Li2PbPaCl8 in P-1 by ML-GW (G0W0@HSE06) => estimated band-gap energy 4.29 eV
In2AsP with an amorphous Zn0.6Al0.4O0.73N0.31 overlayer by ML-r²SCAN with hybrid band edges (remark: a learned potential made the glass; this method failed a lab check) => conduction band offset (Zn0.6Al0.4O0.73N0.31 relative to In2AsP) 1.36 eV